Estimated by a model fitted to DFT

Q: What does ML-predicted r2SCAN give for Cr on interstitial sites, q = +2 in YOF [R-3m] (rhombohedral)?
A: The migration barrier is 2 eV.

Task: estimate the estimated HSE06 result for the Bi_Si-F_Si pair in diamond cubic Si [Fd-3m].
Answer: charge-conserving binding energy for Bi_Si(0) + F_Si(-1) → Bi_Si–F_Si(-1) 1.9 eV